Machine-learning estimates, not calculations

1. elemental silicon (Si), substitutional Pd neighboring substitutional Cl (PdSi–ClSi): ML-predicted HSE06 binding energy Eb (positive means attraction) for Fermi energy at the valence band edge 1.14 eV